Rough figures, taken from calculations and perturbed at random.

For reference, the approximate r2SCAN+rVV10 with HSE06 band edges Schottky barrier to the conduction band for Ir(111) on NaCl(001) (rock salt structure) is about 3.76 eV.
When the point defect O(C) in diamond (C) is treated with approximate r²SCAN, the (0/−) defect level above the top of the valence band is 3.23 eV.
For Be substituting for Ge or Si at the Ge/Si(110) heterointerface (areal density 1.59 × 10¹⁴ cm⁻²), approximate r²SCAN gives the energy on the substitutional site in the interior of Ge relative to the main interface site as about -0.1 eV.
For the energy at the As site in bulk GaAs relative to the main interface site of oxygen substituted for arsenic at the interface of Al₀.₅Ga₀.₅As grown on GaAs(001) (areal density 1.56 × 10¹⁴ cm⁻²), approximate HSE06 yields 1.0 eV.
Approximate r²SCAN puts the E_b (solute–vacancy, positive = attractive) for diffusion of Rh-site Re via Rh vacancies in fcc Rh at 0.00 eV.
Going by approximate HSE06, the E_bind (neutral pair from neutral constituents, energy released on pairing) for F on O's site next to Zr on Sc's site in cubic Sc2O3 (Ia-3) should be 0.34 eV.
For the C(O)-La(Hf) associate in baddeleyite-type HfO₂, the energy of the lowest-lying structure found with net charge -3 and pair distance 4.6 Å, referenced to the closest pair at the approximate r²SCAN level of theory is -0.70 eV.
As for a 2-fold supercell of a Σ19(116) grain boundary in copper with carbon interstitials at sites 1 and 3 and a third carbon atom replacing the host atom at the spacious site, the energy of segregation per defect with approximate r²SCAN comes out at -0.71 eV.
For the Ge/Si(001) heterojunction, the approximate HSE06 CBO (Ge − Si) is about 0.27 eV.
We consider a Σ5(310) grain boundary in Cu with C at interstitial site 1, substitutional O at the expanded site and a vacancy at the compressed site, for which the approximate r2SCAN (VASP, on a learned potential's structure, cutoff ev: 450, mesh ang: 32) energy of segregation per defect is -1.0 eV.
If you need the E_bind (neutral pair from neutral constituents, energy released on pairing) for the Au(Si)-C(Si) associate in diamond cubic Si, approximate HSE06 gives 0.42 eV.
Estimated metastable (0/−) defect level above the top of the valence band for Al on Zr's site next to Y on Zr's site in HfZrO4 (Pc, an ordered alloy) (approximate HSE06): about 1.3 eV.
